Estimates from a network trained on simulations for real and hypothetical materials (not first-principles results)

We ran ML-r2SCAN+rVV10 with HSE06 band edges on As2Se3 (010)/LaN (100) and found that its valence band offset ΔE_v (positive if lower in LaN) is -0.70 eV.
When Co2NiGeO6 (P21/c) is calculated with ML-r2SCAN+U, the formation energy per atom is -1.38 eV/atom.
When Y7Pt3 (P63mc) is calculated with ML-r²SCAN, the resistivity ρ at 300 K is 252 μΩ cm.
When Sn4GeRhAu (R-3m) is calculated with ML-r²SCAN, the plasma frequency is 5.50 eV.
We ran ML-HSE06 on the (101) surface of Ag2Sb2P2S11 (Pnma) (from the bulk band edges) and found that its E_vac − E_VBM is 6.24 eV.
When MgCN2 (11-20) with a WC (10-10) overlayer is calculated with ML-r2SCAN+rVV10 with HSE06 band edges (remark: this method failed a lab check), the Schottky barrier to the conduction band is 2.92 eV.
When the AlAsSb (37.5% Sb)/AlAsSb (68.75% Sb) heterojunction, strained to GaAs (110) is calculated with ML-HSE06 + SOC (remark: this method failed a lab check), the conduction band offset ΔE_c (positive if lower in AlAs0.625Sb0.375) is -0.05 eV.
When non-crystalline Hf0.88Zn0.12O1.88 is calculated with ML-r2SCAN with HSE06's shift (remark: a learned potential made the glass; this method failed a lab check), the predicted optical band gap E_g from the Tauc plot is 5.34 eV.
When MnGeO3(SO4) (P-3) is calculated with ML-HSEsol, the electronic contribution to the dielectric constant is 3.87.
We ran ML-r²SCAN on non-crystalline Sr0.51Hf0.49O1.49 (remark: a learned potential made the glass) and found that its static relative permittivity ε_r is 14.9.
When non-crystalline Sc0.68Sr0.27Si0.05O1.39 is calculated with ML-r²SCAN (remark: a learned potential made the glass), the predicted bandgap energy with band tails included is 3.94 eV.
When ThNi4Zn (Cmmm) is calculated with ML-r²SCAN, the formation energy per atom is -0.39 eV/atom.
When Zn migration by the interstitial mechanism in Zn4SiS6 (Cc) (charge: 2, path: the easiest) is calculated with ML-r2SCAN on a learned potential's paths, the migration barrier is 0.57 eV.
We ran ML-HSE06 + SOC on InP/In0.25Al0.75As0.1875Sb0.8125 on GaSb(110) (remark: this method failed a lab check) and found that its valence band offset ΔE_v (positive if lower in In0.25Al0.75As0.1875Sb0.8125) is -0.55 eV.
We ran ML-r²SCAN on CaAg2HfO4 (Pbcm) (remark: without LO-TO splitting) and found that its highest phonon wavenumber at q = 0 (without LO–TO splitting) is 689 1/cm.
When RaGd2O4 (Pnma) (at a temperature of 300 K) is calculated with ML-r²SCAN, the phonon thermal conductivity of the isotopically pure crystal is 4.3 W/m-K.
When Ba3Sr9Ni2Ru2O19 (P-3m1) is calculated with ML-r2SCAN+U, the formation energy per atom is -2.55 eV/atom.
We ran ML-HSE06 + SOC on the GaSb/ZnSeTe (50% Te) heterojunction, strained to GaP (001) (remark: this method failed a lab check) and found that its valence band offset ΔE_v (positive if lower in ZnSe0.5Te0.5) is 1.35 eV.
We ran ML-r2SCAN+rVV10 on Ba3MgNb2O9 (11-20) on AgCuS (110), lattice match 2 (remark: this method failed a lab check) and found that its W_sep is 0.83 J/m².
We ran ML-r2SCAN+U on Mg15V2C18 (C2) and found that its incompressibility is 101 GPa.
We ran ML-r2SCAN+rVV10 on amorphous Si39Mg32B29 oxynitride with 55% N (remark: a learned potential made the glass) and found that its Young's modulus E is 134 GPa.
We ran ML-r²SCAN on amorphous SiO2/HfO2 with an oxide layer of 75% Sc and 25% Ta (remark: a learned potential made the glass; this method failed a lab check; the HfO2 is largely crystalline) and found that its threshold voltage shift ΔV_th is -0.100 V.
We ran ML-r2SCAN+rVV10 on amorphous Te74Ti12Ge10Al4 oxide (remark: a learned potential made the glass) and found that its E_form is -1.47 eV/atom.
When GeAsHI (P3m1) is calculated with ML-HSE06, the predicted band gap is 1.48 eV.
We ran ML-r2SCAN+rVV10 on Al2GeSb2 (P4/nmm) and found that its predicted band gap is 0.00 eV.
When VOsPt4 (P4/mmm) is calculated with ML-r²SCAN, the incompressibility is 280 GPa.
We ran ML-r2SCAN+U on Hg3USe2Br6 (C2/m) and found that its hole effective mass is 6.6 m_0.
When non-crystalline Si0.56Ba0.32Zr0.12O1.68 is calculated with ML-r2SCAN+rVV10 (remark: a learned potential made the glass), the E_form is -3.21 eV/atom.
We ran ML-r²SCAN on AlGaN2 (000-1) contacted by ZrSi and found that its specific interfacial energy is 0.64 J/m².
When non-crystalline Si0.95Sc0.05OxNy (N/(N+O) = 0.22) is calculated with ML-r²SCAN (remark: a learned potential made the glass), the predicted bandgap energy with band tails included is 3.50 eV.
When NiCr2S4 (C2/m) is calculated with ML-r²SCAN, the electronic contribution to the dielectric constant is 12.1.
When Zr4Mn3Fe5Cu2 (R-3m) is calculated with ML-r²SCAN, the plasma frequency is 2.49 eV.